| formula | space group | functional | interband ε2 at 1.25 eV |
|---|---|---|---|
| Cr-Pt-Ag compound Cr4Pt5Ag2 | C2/m, monoclinic | ML-r2SCAN meta-GGA | 41.4 |